Surrogate-model predictions

copper(111) on a protactinium(110) substrate; ML-estimated r2SCAN+rVV10; work of separation: 3.6 J/m²
yttrium(0001) on a dititanium nitride (110) substrate; ML-estimated r2SCAN+rVV10 (remark: this method has passed no lab check, and failed one on pairs that react); work of separation: 2.6 J/m²
discandium carbide (0001) on a dysprosium(101̄0) substrate; ML-estimated r2SCAN+rVV10; work of separation: 2 J/m²
LiPb(101̄1) on a platinum disulfide (0001) substrate; ML-estimated r2SCAN+rVV10 (remark: this method failed a lab check: work of separation); work of separation: 1.1 J/m²
silver(111) on a zinc tungstate (110) substrate; ML-estimated r2SCAN+rVV10 (remark: this method failed a lab check: work of separation); work of separation: 0.8 J/m²
Y₂BiO₂(001) on a Co₂FeAl(110) substrate; ML-estimated r2SCAN+rVV10; work of separation: 2.9 J/m²
NbIr(101) on an Ag₃Sn(021) substrate; ML-estimated r2SCAN+rVV10; work of separation: 2.9 J/m²
yttrium(0001) on an yttrium orthoaluminate (100) substrate; ML-estimated r2SCAN+rVV10 (remark: this method failed a lab check: a work of adhesion's change between two substrates); work of separation: 2 J/m²
iridium(111) on a scandium phosphate (100) substrate; ML-estimated r2SCAN+rVV10 (remark: this method failed a lab check: a work of adhesion's change between two substrates); work of separation: 0.7 J/m²
dinickel silicide (100) on a sodium tetrafluoroaluminate (010) substrate; ML-estimated r2SCAN+rVV10 (remark: this method failed a lab check: work of separation); work of separation: 0.5 J/m²
niobium triselenide (001) on a sodium tetrafluoroaluminate (010) substrate; ML-estimated r2SCAN+rVV10 (remark: this method failed a lab check: work of separation); work of separation: 0.3 J/m²
platinum(001) on a Ti-terminated titanium tin carbide (0001) substrate; ML-estimated r2SCAN+rVV10 (remark: this method has passed no lab check, and failed one on pairs that react); work of separation: 6.6 J/m²
Pm-3m ScPt3(111) on F-43m ZnS(110); ML-estimated r2SCAN+rVV10 (remark: this method failed a lab check: work of separation); work of separation: 1.4 J/m²
CaPtO₃(011) on a strontium selenide (100) substrate; ML-estimated r2SCAN+rVV10; work of separation: 1.2 J/m²
AlB2-type yttrium disilicide (101̄0) on a LiPd(101̄0) substrate; ML-estimated r2SCAN+rVV10; work of separation: 3.2 J/m²
Pd₇Se₂(001) on an Ir₂Si(100) substrate; ML-estimated r2SCAN+rVV10; work of separation: 3.4 J/m²
Fd-3m NdMg2(111) on 6H SiC(0001)B; ML-estimated r2SCAN+rVV10 (remark: this method failed a lab check: work of separation); work of separation: 3.8 J/m²
nickel monosilicide (111) on a niobium phosphide (101) substrate; ML-estimated r2SCAN+rVV10; work of separation: 3.7 J/m²
triiron silicide (110) on a lanthanum indate (100) substrate; ML-estimated r2SCAN+rVV10 (remark: this method failed a lab check: work of separation); work of separation: 2.4 J/m²
Pm-3m TiIr3(111) on P6/mmm ThNi2(0001); ML-estimated r2SCAN+rVV10; work of separation: 4.5 J/m²
osmium(101̄0) on an iron rhodium (111) substrate; ML-estimated r2SCAN+rVV10; work of separation: 4.8 J/m²
potassium iodide (100) on an iridium trifluoride (101̄4) substrate; ML-estimated r2SCAN+rVV10; work of separation: 1.2 J/m²
R-3m PtCoO2(0001) on I4/mmm Bi2O2Se(112); ML-estimated r2SCAN+rVV10 (remark: this method failed a lab check: work of separation); work of separation: 2.7 J/m²
cubic zinc sulfide (110) on a silver oxide (110) substrate; ML-estimated r2SCAN+rVV10; work of separation: 1.1 J/m²